Estimates for ideal, clean interfaces

fcc Ag(110) on hexagonal YCu$_{5}$(10$\bar{1}$0) by estimated r2SCAN+rVV10 => work of separation W$_{sep}$ 2.41 J/m2
cubic Ca(100) on L12 VRh$_{3}$(110) by estimated r2SCAN+rVV10 => work of separation W$_{sep}$ 3.41 J/m2
tetragonal ZrH$_{2}$(112) on β-Mn-type Mo$_{3}$Al$_{2}$C(100) by estimated r2SCAN+rVV10 => work of separation W$_{sep}$ 3.18 J/m2
cubic GaN(100) on matlockite-type PbBrF(001) by estimated r2SCAN+rVV10 => work of separation W$_{sep}$ 0.31 J/m2
Al(111)–GeO$_{2}$(110) (rutile structure) interface by estimated r2SCAN+rVV10 (remark: this method failed a lab check: a work of adhesion's change between two substrates) => work of separation W$_{sep}$ 1.46 J/m2
Cu3Au-type PaIr$_{3}$(100) on B2 HoRh(100) by estimated r2SCAN+rVV10 => work of separation W$_{sep}$ 4.81 J/m2
Sr(001)–TaN(11$\bar{2}$0) (ε-TaN structure) interface by estimated r2SCAN+rVV10 (remark: this method has passed no lab check, and failed one on pairs that react) => work of separation W$_{sep}$ 1.9 J/m2
hexagonal YGa$_{2}$(0001) on hexagonal Co(0001) by estimated r2SCAN+rVV10 => work of separation W$_{sep}$ 3.18 J/m2
rutile RuO$_{2}$(110) on cubic VN(100) by estimated r2SCAN+rVV10 => work of separation W$_{sep}$ 2.16 J/m2
rhombohedral Ni$_{3}$Se$_{2}$(10$\bar{1}$1) on B$_{27}$-TiB(101) by estimated r2SCAN+rVV10 => work of separation W$_{sep}$ 3.52 J/m2
hexagonal Ti$_{2}$InN(0001) on hexagonal MgB$_{2}$(10$\bar{1}$1) by estimated r2SCAN+rVV10 => work of separation W$_{sep}$ 4.12 J/m2
tetragonal Cu$_{2}$HgSiTe$_{4}$(110) on rhombohedral CsGeI$_{3}$(11$\bar{2}$0) by estimated r2SCAN+rVV10 => work of separation W$_{sep}$ 0.3 J/m2
orthorhombic PdSe$_{2}$(001) on defect chalcopyrite ZnIn$_{2}$Se$_{4}$(100) by estimated r2SCAN+rVV10 => work of separation W$_{sep}$ 0.24 J/m2
hexagonal Ti(10$\bar{1}$0) on hexagonal NdGa$_{2}$(10$\bar{1}$2) by estimated r2SCAN+rVV10 => work of separation W$_{sep}$ 3.2 J/m2
hexagonal Nb$_{3}$Te$_{4}$(10$\bar{1}$0) on orthorhombic Y$_{3}$TaO$_{7}$(100) by estimated r2SCAN+rVV10 (remark: this method failed a lab check: work of separation) => work of separation W$_{sep}$ 1.26 J/m2
cubic HoTe(100) on half-Heusler NbFeSb(100) by estimated r2SCAN+rVV10 (remark: this method failed a lab check: work of separation) => work of separation W$_{sep}$ 2.01 J/m2
aragonite-type LaBO$_{3}$(100) on orthorhombic Cs$_{2}$Se$_{3}$(010) by estimated r2SCAN+rVV10 => work of separation W$_{sep}$ 0.41 J/m2
fcc Pb(111) on hexagonal TaB$_{2}$(10$\bar{1}$1) by estimated r2SCAN+rVV10 => work of separation W$_{sep}$ 1.4 J/m2
body-centered tetragonal In(101) on rutile RuO$_{2}$(100) by estimated r2SCAN+rVV10 => work of separation W$_{sep}$ 1.68 J/m2
Rh(111)–TaB(101) (CrB type) interface by estimated r2SCAN+rVV10 (remark: this method has passed no lab check, and failed one on pairs that react) => work of separation W$_{sep}$ 4.73 J/m2
Zr(0001)–MoN(10$\bar{1}$0) (δ-MoN type) interface by estimated r2SCAN+rVV10 (remark: this method has passed no lab check, and failed one on pairs that react) => work of separation W$_{sep}$ 4.18 J/m2
P4/nmm ZrS(001) on P21/m HfSe3(101) by estimated r2SCAN+rVV10 (remark: this method failed a lab check: work of separation) => work of separation W$_{sep}$ 0.47 J/m2
tetragonal Nb$_{3}$Si$_{2}$(100) on β-Mn-type Mo$_{3}$Al$_{2}$C(100) by estimated r2SCAN+rVV10 => work of separation W$_{sep}$ 5.51 J/m2
Pnma CoB(210) on Cmcm YGe3(010) by estimated r2SCAN+rVV10 => work of separation W$_{sep}$ 3.33 J/m2